Provenance: each value below was estimated by a machine-learned model emulating the named method, and none was calculated or measured. Some random noise has been added.

The ML-HSE06 prediction for the defect-defect binding energy of N at a site normally held by O in the first coordination shell of the C-on-O substitution in α-Al2O3 (remark: all defects neutral) is 0.7 eV.
What does ML-HSE06 give for the defect-pair binding energy of Cr substituting for W and the Pd-on-W substitution on neighbouring sites in monolayer WSe2 (remark: all defects neutral)? about 0.8 eV.
The ML-HSE06 pair binding energy (energy of the isolated neutral defects minus that of the neutral pair) for the nearest-neighbour pair of P occupying one O site and the W-on-Ga substitution in InGaZnO4 is about 0.9 eV.
As for the nearest-neighbour configuration of the Cu-on-Mg substitution and the H interstitial in MgO, the neutral-state binding energy with ML-HSE06 comes out at 5.9 eV.
The ML-HSE06 incremental interstitial binding energy for Ti at an interstitial site attached to a vacancy whose nearest neighbours include two P in Si (Fd-3m) (remark: all defects neutral) is 2.7 eV.
Here the work of adhesion (energy per area to part the interface into relaxed surfaces, leaving the impurity where the energy is lower) for Ta(110) on YAlO3(100) (orthorhombic perovskite structure) with B at an areal density of 6.6 nm^-2 where the two meet (remark: this method failed a lab check: a work of adhesion's change between two substrates) is given by ML-r2SCAN+rVV10 as about 1.9 J/m².
Based on ML-r2SCAN, the relaxed separation energy per unit area for Li(110) on AlN(11-20) (wurtzite structure) with 9.4e14 atoms/cm² of Cl trapped beneath the film (remark: not checked against measurements) is estimated at 1.4 J/m².
At the ML-HSE06 level, the binding energy (neutral pair relative to its separate neutral parts, positive if bound) for the nearest-neighbour configuration of Te substituting for O and substitutional Ni on the Si site in orthorhombic Si2N2O is 2.14 eV.
